Q: What does ML-r²SCAN+rVV10 with HSE06 band edges give for Fd-3m NdPt2(111) on Ia-3 Gd2O3(110) (remark: this method failed a lab check; 4f levels left out)?
A: The Schottky barrier Φ$_{n}$ is 1.30 eV.